ML estimates for materials that may not exist:

Formula, Theory, Remark, CBO (β-AlGaO3 − β-Ga2O3) [eV]
β-Ga2O3–β-AlGaO3 heterointerface on a (−201) β-AlIn0.5Ga0.5O3 substrate, an ML model of a dielectric-dependent hybrid + spin-orbit coupling, this method failed a lab check, 0.81